Reminder to self: ML-estimated formation enthalpy of KNd₂ClO₇ = -2.2 eV per atom.